Predictions of a model fitted to DFT for materials that may not exist (not simulated directly).

amorphous Si54.5Al40.5Y5 oxynitride with 23% N was studied in ML-r2SCAN meta-GGA (remark: a learned potential made the glass), where its formation energy per atom equals -2.5 eV atom⁻¹.
amorphous 36.2Al2O3–36.2Y2O3–27.6SiO2 (mol%) was studied in ML-r2SCAN meta-GGA (remark: a learned potential made the glass), where its formation energy per atom equals -3.4 eV atom⁻¹.